## melt-quenched amorphous S0.43As0.27Sb0.21Ga0.09
ML-HSE06 results
remark: a learned potential made the glass
predicted electronic band gap ignoring tail states: 1.87 eV

## amorphous Y37Mg34Si29 oxide
ML-HSE06 results
remark: a learned potential made the glass
predicted band gap (tail states included): 5.33 eV

## melt-quenched amorphous Sb0.58Se0.32Al0.06Ga0.04
ML-r2SCAN+D3 results
remark: a learned potential made the glass
predicted electronic band gap ignoring tail states: 1.15 eV

## amorphous Si67Al33 oxynitride with 9% N
ML-HSE06 results
remark: a learned potential made the glass
predicted band gap (tail states included): 5.12 eV

## amorphous La51Si26Al23 oxide
ML-r²SCAN results
remark: a learned potential made the glass
predicted band gap (tail states included): 4.36 eV

## amorphous Si79La13Mg8 oxide
ML-HSE06 results
remark: a learned potential made the glass
predicted band gap (tail states included): 5.74 eV

## melt-quenched amorphous Si0.5Al0.42Y0.08Ox
ML-HSE06 results
remark: a learned potential made the glass
predicted band gap (tail states included): 5.72 eV

## amorphous Ge54Al46 oxynitride with 40% N
ML-r²SCAN results
remark: a learned potential made the glass
predicted band gap (tail states included): 2.80 eV

## amorphous Si48Sc40La12 oxide
ML-HSE06 results
remark: a learned potential made the glass
predicted band gap (tail states included): 5.64 eV

## melt-quenched amorphous La0.38Si0.33Sc0.18Ta0.11Ox
ML-r²SCAN results
remark: a learned potential made the glass
predicted band gap (tail states included): 4.32 eV

## melt-quenched amorphous gallium aluminum strontium oxynitride (Ga0.58Al0.25Sr0.17O1.311N0.069)
ML-HSE06 results
remark: a learned potential made the glass
predicted band gap (tail states included): 4.09 eV

## melt-quenched amorphous Te0.5Se0.31Ga0.19
ML-r2SCAN+D3 results
remark: a learned potential made the glass
predicted electronic band gap ignoring tail states: 1.02 eV